Please note that all values here are machine-learned estimates of the indicated method's results, not actual calculations or measurements. Some random noise has been added.

If ML-estimated r²SCAN is used for interstitial Nb at an interface site in the W (bcc)/Si(100) stack (remark: an idealized interface), the resulting segregation energy (negative when the best interface site is more stable than a site inside the semiconductor) is about -2.1 eV.
Note on Si at a site normally held by Ge located at the Ge(100)/FeGe boundary (remark: an idealized interface): segregation energy (minimum dopant energy over interface sites minus its energy within the semiconductor) with ML-estimated r²SCAN is about -0.2 eV.
The best-site segregation energy (interface minus semiconductor interior) obtained with ML-estimated r²SCAN for Au at an interstitial site sitting between the Ta5B6 film and the Si(110) surface (remark: an idealized interface) is -2.67 eV.
Next is C at an interstitial site sitting between the Be film and the Ge(111) surface (remark: an idealized interface), where ML-estimated r²SCAN puts the bulk-to-interface transfer energy (dopant energy at the best interface site minus that in the semiconductor) at about -2.32 eV.
We report the ML-estimated r²SCAN bulk-to-interface transfer energy (dopant energy at the best interface site minus that in the semiconductor) for the C_i defect at the boundary between Ge(100) and a film of Hf5Sn3 (relaxed from COD 1523285) (remark: an idealized interface) as about -3.3 eV.
For reference, the ML-estimated r²SCAN best-site segregation energy for one W atom in an interstitial position sitting between the BaGe film and the Si(100) surface (remark: an idealized interface) is -0.88 eV.
The table lists the ML-estimated r²SCAN energy of segregation (dopant at the optimal interface site minus dopant in the semiconductor) for a single Bi atom replacing Si placed at the a-Ga2O3-on-Si(100) interface (remark: an idealized interface; a learned potential made the glass) as -0.8 eV.
Note on Mg on the Si sublattice sitting between the WGe2 film and the Si(111) surface (remark: an idealized interface): interface segregation energy (lowest-energy interface site minus semiconductor bulk site) with ML-estimated r²SCAN is -2.9 eV.
For a system consisting of S at an interstitial site at the buried interface of Yb (fcc)-covered SiGe(100) (remark: an idealized interface), the ML-estimated r²SCAN segregation energy (negative when the best interface site is more stable than a site inside the semiconductor) is -6.8 eV.
[ML-estimated r²SCAN] The dopant segregation energy (best interface site relative to the semiconductor interior, negative if the interface is preferred) for the N_Si substitutional defect at the plane of contact between HfRh3 (relaxed from COD 1537856) and Si(110) (remark: an idealized interface) is about -3.8 eV.
ML-estimated r²SCAN puts the interfacial segregation energy (energy at the preferred interface site, taking the semiconductor interior as zero) for an extra Sc atom between lattice sites at the plane of contact between Lu3Si5 (AlB2 type with ordered vacancies) and Ge(110) (remark: an idealized interface) at -2.02 eV.
According to ML-estimated r²SCAN, the interfacial dopant segregation energy for interstitial vanadium where a-ScTaO4 meets Si(100) (remark: an idealized interface; a learned potential made the glass) equals -1.50 eV.
Density functional theory with ML-estimated r²SCAN puts the best-site segregation energy for a single Ru interstitial where TaCr2 meets Ge(100) (remark: an idealized interface) at -2.45 eV.
With ML-estimated r²SCAN, the interface segregation energy (lowest-energy interface site minus semiconductor bulk site) for the B-on-Si substitution at the interface between Nb6C5 (relaxed from COD 1536531) and Si(111) (remark: an idealized interface) is about -1.0 eV.
